# Predictions of a model fitted to DFT for materials that may not exist (not first-principles results)

Crystal, Functional, Remark, Interfacial cleavage energy [J/m^2]
Pt(001) on Al-ended Ti2AlC(0001) (211 MAX structure), ML-r2SCAN+rVV10, this method failed a lab check, 5.24
Pd(001) on SiC(110) (zinc blende structure), ML-r2SCAN+rVV10, this method failed a lab check, 3.78
Cu(001) on top of MnP-structured NiGe(011), ML-r2SCAN+rVV10, this method failed a lab check, 2.58
TiAl(101) on top of CuAl2-structured Ni2B(101), ML-r2SCAN+rVV10, this method failed a lab check, 4.50
CuAu(101) on top of rock salt-structured ZrN(001), ML-r2SCAN+rVV10, this method failed a lab check, 2.35
Ni(001) on top of berlinite-structured GaPO4(01−12), ML-r2SCAN+rVV10, this method failed a lab check, 1.28
TiN(001) on top of V-terminated A15-structured V3Si(111), ML-r2SCAN+rVV10, this method failed a lab check, 2.79
CuPd(110) on top of BN(0001) (layered boron nitride type), ML-r2SCAN+rVV10, this method failed a lab check, 0.56